the interface between Sr3Tc and amorphous HfO2 was studied in ML-r²SCAN (remark: a learned potential made the glass), where its unrelaxed work of separation equals 2.61 J/m².